Properties predicted by machine learning for real and hypothetical materials (not calculations).

[ML-r2SCAN with HSE06 band edges] FeAl/6H-SiC(0001) Schottky contact (remark: this method failed a lab check): n-type SBH = 1.0 eV
[ML-HSE06+SOC] GeSn (Sn content 12.5%)/AlGaAs (Al content 37.5%) heterostructure, strained to GaAs (001) (remark: this method failed a lab check): barrier height for holes going from Ge0.875Sn0.125 to Al0.375Ga0.625As = 1.1 eV
[ML-r²SCAN] Na2RuO3 (C2/c): bulk modulus K = 110 GPa
[ML-HSE] Pu3IrO10(-111) surface (P1), from the bulk band edges: ionisation energy = 7.1 eV